Machine-learning estimates, not calculations

P4/mmm NbRu(111) on P6/mmm YCu5(10-10) was studied in ML-predicted r²SCAN+rVV10, where its ideal work of separation equals 3.5 J/m2.